Approximate values: calculated results with some random noise added.

Next is the Ga–La complex (Ga_Hf–La_Hf) in HfZrO4 (Pc, No. 7, modeled as an ordered alloy) (remark: the host may rearrange around Ga_Hf–La_Hf(0)), where approximate hybrid DFT (HSE06) puts the complex binding energy for neutral pair from neutral constituents (positive if bound) at about 1.3 eV.
Approximate hybrid DFT (HSE06) | the Al–O complex (Al_Si–O_C) in 3C-SiC (remark: Al_Si(0) may not be converged) | complex binding energy for neutral pair from neutral constituents (positive if bound) | 3.46 eV
With approximate hybrid DFT (HSE06), the complex binding energy for neutral pair from neutral constituents (positive if bound) for the Zn–Zn complex (Zn_Ga–Zn_Ga) in InGaZnO4 (P2/m, No. 10, modeled as an ordered alloy) is 0.57 eV.
As for the As–F complex (As_Ge–F_O) in rutile GeO2, the complex binding energy for neutral pair from neutral constituents (positive if bound) with approximate hybrid DFT (HSE06) comes out at about 1.46 eV.
Based on approximate hybrid DFT (HSE06), the complex binding energy for neutral pair from neutral constituents (positive if bound) for the P–vacancy complex (P_Ge–V_Ge) in zinc-blende SiGe (modeled as an ordered alloy) (remark: P_Ge–v_Ge(0) can rearrange into a lower defect; P_Ge–v_Ge can rearrange into a lower defect; v_Ge(0) can rearrange into a lower defect) is estimated at about 1.20 eV.
For the C–Fe complex (C_O–Fe_Ga) in monoclinic Ga2O3, the approximate hybrid DFT (HSE06) complex binding energy for neutral pair from neutral constituents (positive if bound) is about 0.25 eV.
The complex binding energy for neutral pair from neutral constituents (positive if bound) that approximate hybrid DFT (HSE06) assigns to Ga on Si's site next to interstitial H in zinc-blende SiGe (F-43m, an ordered alloy) is about 1.77 eV.
Question: For the Ge–Sc complex (Ge_Al–Sc_Al) in AlN, what is the complex binding energy for neutral pair from neutral constituents (positive if bound) in approximate hybrid DFT (HSE06)? Answer: about 0.43 eV.
Within the approximate hybrid DFT (HSE06) approximation, the complex binding energy for neutral pair from neutral constituents (positive if bound) for the Sc–F complex (Sc_Si–F_i) in 4H-SiC takes the value 2.8 eV.
